# Neural-network predictions for real and hypothetical materials (not calculations)

When C and O on each other's sites in C9H8O4S (space group P-1) (charge: 0) is calculated with ML-r2SCAN+rVV10, the energy to exchange two nearby atoms is 1.99 eV.
We ran ML-r²SCAN on Te and Se on each other's sites in ZrTeSe (space group P213) (charge: 0) and found that its energy to exchange two nearby atoms is 0.18 eV.
We ran ML-r²SCAN on In/Pd site exchange in InPd₂Li₂ (space group No. 166) (charge: 0) and found that its energy to exchange two nearby atoms is 1.09 eV.
We ran ML-r²SCAN on Y and Zn on each other's sites in YZn (space group Pm-3m) (charge: 0) and found that its energy to exchange two nearby atoms is 2.48 eV.